Values estimated by a neural network for known or invented materials:

Compound  Space group  Case  Theory  Remark  Result
tetragonal BaTiO3(210) contacted by Ta2Si(101)  -  -  ML-r2SCAN+rVV10 with HSE06 band edges  this method failed a lab check  Ec − EF at the interface 0.08 eV
Hf6Sn4Ir4Rh3  No. 5  -  ML-DFT-r2SCAN  -  G 68 GPa
amorphous In56H33W11 at 2.097 g/cm³  -  -  ML-DFT-r2SCAN  a learned potential made the glass  static dielectric constant 19.8
bilayer FeGa2S4  -  -  ML-r2SCAN+rVV10  this method failed a lab check  work of separation 0.263 J m⁻²
Cu2MgTiS4  No. 121  -  ML-DFT-r2SCAN  -  formation energy per atom -1.05 eV atom⁻¹
V4BiAsO  I4mm  (001) surface  ML-r2SCAN+rVV10  -  surface formation energy 0.62 J m⁻²
MoSbO5  No. 14  (001) facet  ML-RPBE  -  H adsorption energy (RPBE) -0.74 eV
Al2O2Se(0001) [P-3m1] contacted by FePt(100)  -  -  ML-r2SCAN+rVV10 with HSE06 band edges  this method failed a lab check  Ec − EF at the interface 1.73 eV
Tl gate on a-Al2O3  -  -  ML-DFT-r2SCAN  a learned potential made the glass  unrelaxed work of adhesion 0.27 J m⁻²
film of Cr(110) on sinoite-structured Si2N2O(010)  -  -  ML-r2SCAN+rVV10 with HSE06 band edges  -  Ec − EF at the interface 3.78 eV
Sc8Cu2Ag  P63/mmc  -  ML-DFT-r2SCAN  -  bulk modulus K 71 GPa
CaSi2GeIr3  No. 223  (310) facet  ML-RPBE  -  S adsorption energy (RPBE) -1.52 eV
CrVTe2O8  Cmmm  -  ML-DFT-HSE06  -  ε∞ 5.05
CaMnI4  No. 12  (100) facet  ML-r2SCAN+rVV10  -  ionization potential (IP) 6.50 eV
TlCuSe4  P212121  (011) surface  ML-r2SCAN+rVV10  -  surface formation energy 0.31 J m⁻²
Tl2HgSnS4  No. 121  -  ML-r2SCAN+rVV10  -  low-frequency dielectric constant 27.8